A fitted model's guesses for materials that may not exist (not first-principles results):

| Crystal | Space group | Method | Bare plasma frequency ωpl [eV] |
|---|---|---|---|
| orthorhombic BePd5Mg4 | Cmmm | ML-r2SCAN | 6.22 |